* InGaAs (87.5% In)/In0.625Al0.375As0.9375P0.0625 heterostructure, (001) orientation, at the in-plane lattice constant of GaAs: ML-HSE06 + SOC (remark: this method failed a lab check) valence band offset of the first layer with respect to the second layer 0.30 eV
* Cd(0001)/orthorhombic perovskite-type YAlO3(001) stack: ML-r²SCAN+rVV10 with HSE06 band edges Schottky barrier Φn 3.31 eV
* YKI4 (space group No. 60): ML-r²SCAN and r²SCAN+rVV10 electronic contribution to the dielectric constant 3.53
* LuYO4 (space group No. 1): ML-r²SCAN+rVV10 effective mass (holes) 2.84 m₀
* a-TiO2-HfO2-Ga2O3 (38.4 mol% HfO2 and 16.3 mol% Ga2O3, balance TiO2): ML-r²SCAN (remark: a learned potential made the glass) static dielectric constant ε0 19.6
* VMn2Ba7O12 (space group No. 64): ML-r²SCAN+U and HSE06 electronic contribution to the dielectric constant 4.18
* Sr7Ca2Mn3V2O20 (space group R-3m): ML-HSE06 electronic contribution to the dielectric constant 4.28
* P21/m HfS3(001) on R3m InSe(0001): ML-r²SCAN+rVV10 (remark: this method failed a lab check) ideal work of separation 0.25 J m⁻²
* a-Al2O3-SiO2-TiO2 (33.6 mol% SiO2 and 6.4 mol% TiO2, balance Al2O3): ML-r²SCAN (remark: a learned potential made the glass) formation energy E_f -3.07 eV/atom
* amorphous Si61Al28Ti11 oxynitride with 12% N: ML-r²SCAN (remark: a learned potential made the glass) formation energy E_f -2.72 eV/atom
* Tm3B5O12 (space group No. 53), zirconium substituting for thulium: ML-r²SCAN with HSE06 band edges (remark: further charges may be stable; 4f levels left out) (+1/0) donor level above the valence band 4.91 eV
* Fe3TlNa2I9Br3 (01-12) (space group No. 143): ML-r²SCAN ionization potential (IP) 6.45 eV
* Ir3Cs4Fr2F18 (space group No. 218): ML-HSE06 predicted energy gap 1.86 eV
* a-TiO2-P2O5-Ga2O3 (23.3 mol% P2O5 and 13.7 mol% Ga2O3, balance TiO2): ML-r²SCAN (remark: a learned potential made the glass) static dielectric constant ε0 12.2
* V2ScLiSi2O11 (space group No. 12): ML-r²SCAN r2SCAN-BTE orientationally averaged lattice thermal conductivity at room temperature in the isotopically pure limit 2.59 W/(m·K)
* Tl2HgCdInNb3O14 (space group P-1): ML-r²SCAN+rVV10 bulk modulus B 151 GPa